Predictions of a model fitted to DFT for materials that may not exist (not first-principles results).

Compound	Symmetry	System	Method	Remark	Result
rhombohedral C2ScV(10-11) surface	#166	-	ML-r²SCAN	-	electron work function 3.01 eV
monoclinic C4Co2Ge7Tb3Yb2(001) surface	#12	-	ML-r²SCAN	-	electron work function 4.05 eV
Hf(0001)/GeSe monolayer contact	-	-	ML-r2SCAN+rVV10	-	unrelaxed work of separation W_sep 4.47 J m-2
cubic ordered Ga0.875Al0.125As	#216	point defect Sn_Ga	ML-HSE	further charges may be stable	acceptor ionization energy (-/0) 1.70 eV